Estimated by a model fitted to DFT

Calculations on the (As_{N}–As_{Ga}) defect complex in GaN with ML-predicted HSE yield a binding energy (positive if they attract) (As_Ga(0) + As_N(0) → As_Ga–As_N(0)) of 0.79 eV.

Calculations on Ge hopping between interstitial positions in rhombohedral TaLiO3 (q=0) with estimated r²SCAN yield a migration barrier of 0.8 eV.